Machine-learning estimates, not calculations

At the ML-predicted r2SCAN+rVV10 level, tetragonal Sm2O2Te(103)/tetragonal AgAlSe2(101) shows a work of separation of 0.81 J/m².
According to ML-predicted r2SCAN+rVV10, Pm-3m PrB6(111) on P-3m1 Ba5Ta4O15(0001) (remark: this method failed a lab check: work of separation) has a work of separation of 0.83 J/m².
According to ML-predicted r2SCAN+rVV10, tetragonal CrO2(100)/tetragonal SnO(001) (remark: this method failed a lab check: work of separation) has a work of separation of 0.48 J/m².
According to ML-predicted r2SCAN+rVV10, bcc V(100)/α-W(100) has a work of separation of 5.82 J/m².
According to ML-predicted r2SCAN+rVV10, P-3m1 Ge2Sb2Te5(0001) on P-1 CaGe2O5(10-1) has a work of separation of 0.43 J/m².
At the ML-predicted r2SCAN+rVV10 level, Cmcm BaPd(010) on P4/nmm LaSF(101) (remark: this method failed a lab check: work of separation) shows a work of separation of 0.73 J/m².
At the ML-predicted r2SCAN+rVV10 level, hexagonal Zr5Al3C(10-10)/orthorhombic ScSi(010) shows a work of separation of 2.14 J/m².
According to ML-predicted r2SCAN+rVV10, cubic Laves phase YNi2(110)/cubic BAs(110) (remark: this method failed a lab check: work of separation) has a work of separation of 3.17 J/m².
At the ML-predicted r2SCAN+rVV10 level, orthorhombic Ir2Si(010)/C-type Ho2O3(110) (remark: this method failed a lab check: work of separation) shows a work of separation of 1.68 J/m².
At the ML-predicted r2SCAN+rVV10 level, orthorhombic K2S3(110)/cubic GaSb(110) shows a work of separation of 0.35 J/m².
At the ML-predicted r2SCAN+rVV10 level, β-ZrMo2O8(001)/cubic Ge(110) shows a work of separation of 0.93 J/m².
According to ML-predicted r2SCAN+rVV10, Fm-3m PtSn2(110) on R-3m NaScO2(10-14) (remark: this method failed a lab check: work of separation) has a work of separation of 0.53 J/m².
According to ML-predicted r2SCAN+rVV10, orthorhombic Ru5Si3(110)/tetragonal Zr5Te4(100) has a work of separation of 2.84 J/m².
According to ML-predicted r2SCAN+rVV10, Im-3m Cr(111) on P6/mmm ScB2(0001) has a work of separation of 5.56 J/m².
According to ML-predicted r2SCAN+rVV10, rhombohedral Ni3S2(21-31)/tetragonal BaTe3(101) (remark: this method failed a lab check: work of separation) has a work of separation of 0.66 J/m².
According to ML-predicted r2SCAN+rVV10, cubic TmAu(110)/cubic ScSe(100) has a work of separation of 1.32 J/m².
At the ML-predicted r2SCAN+rVV10 level, tetragonal Sn(101)/cubic RbH(100) (remark: this method failed a lab check: work of separation) shows a work of separation of 0.47 J/m².
At the ML-predicted r2SCAN+rVV10 level, R-3 ZnTiO3(0001) on P-4m2 CdZnTe2(100) [zincblende (110)] shows a work of separation of 0.55 J/m².
At the ML-predicted r2SCAN+rVV10 level, CoAl(110) on MgF2(101) (rutile structure) (remark: this method failed a lab check: a work of adhesion's change between two substrates) shows a work of separation of 0.6 J/m².
At the ML-predicted r2SCAN+rVV10 level, Sr(001)/Zr-terminated Zr2SnC(0001) (remark: this method has passed no lab check, and failed one on pairs that react) shows a work of separation of 1.56 J/m².
According to ML-predicted r2SCAN+rVV10, monoclinic Zn2V2O7(110)/tetragonal Bi2O2Te(103) has a work of separation of 0.65 J/m².
At the ML-predicted r2SCAN+rVV10 level, R-3m PdCoO2(0001) on R-3m Y2C(0001) shows a work of separation of 6.38 J/m².
At the ML-predicted r2SCAN+rVV10 level, bcc V(100)/tetragonal RbN3(001) (remark: this method failed a lab check: work of separation) shows a work of separation of 1.89 J/m².
According to ML-predicted r2SCAN+rVV10, Pa-3 CuS2(110) on Pm-3m Ni3Si(110) has a work of separation of 3.23 J/m².